Estimated by a model fitted to DFT

formula, symmetry, case, theory, result
theta-Al2O3, C2/m, Cu-for-Al substitution neighboring an O self-interstitial (Cu_Al–O_i), ML-estimated HSE06, E_bind (positive if bound) for (Cu_Al–O_i)^{4-} formed from Cu_Al^{2-} + O_i^{2-} -1.1 eV
alpha-quartz SiO2, P3221, O vacancy neighboring interstitial Be (V_O–Be_i), ML-predicted HSE06, E_bind (positive if bound) for (V_O–Be_i)^{4+} formed from V_O^{2+} + Be_i^{2+} -2.5 eV